{"formula": "triclinic Al2Mo13", "sg": "P-1", "xc": "ML-r2SCAN", "plasma frequency [eV]": 3.39}
{"formula": "rhombohedral bismuth", "sg": "R-3m", "case": "dilute limit of Ti doping", "xc": "ML-r²SCAN+rVV10", "E_sol relative to the pure solute element [eV]": 1.36}
{"formula": "SrLaCuSe2S", "sg": "Cmcm", "xc": "ML-r²SCAN+rVV10", "m_h* [m_0]": 1.51}
{"formula": "monoclinic S2SrTe", "sg": "C2/c", "xc": "ML-HSE06", "estimated E_gap [eV]": 1.30}
{"formula": "KTeO2", "sg": "Cmcm", "xc": "ML-r2SCAN", "m_h* [m_0]": 0.87}
{"formula": "triclinic Ba4Ge15Sn5Te24", "sg": "P-1", "xc": "ML-r²SCAN+rVV10", "m_h* [m_0]": 0.44}
{"formula": "monoclinic PRb3S2SeTe", "sg": "P21/c", "xc": "ML-r2SCAN", "optical dielectric constant calculated with r2SCAN": 3.54}
{"formula": "HfLaPt", "sg": "Imm2", "xc": "ML-r2SCAN", "shear modulus [GPa]": 29.4}